Calculated results with some random noise added

* wurtzite AlN, Ca_Al-Ge_Al pair: approximate HSE06 binding energy when E_F lies at mid-gap 0.67 eV
* 4H-SiC, O at a site normally held by C and Al occupying one Si site side by side: approximate HSE06 binding energy (positive if they attract) (Fermi level at the conduction band's bottom) 0.73 eV